Estimates, from a fitted model

For each compound: ML-estimated bulk modulus K [GPa]; ML-estimated thermal conductivity λ [W/mK]; ML-estimated melting point [K]; ML-estimated linear expansion coefficient [10⁻⁶/K]
Bi2Er | 59 15 1278 14.8
BiTi4S8 [F-43m, cubic] | 63 1.0 1477 13.9
MgBr2O6 | 21 2.2 599 37.6
Li6NiO4 | 90 5.0 1528 18.2
Mo3Rh20P6 | 250 9 1742 10.1
Zn3Se2O9 | 57 3.2 1016 10.2
AgS2 | 59 9 857 15.9
ErNi4Pd | 160 36 1749 11.6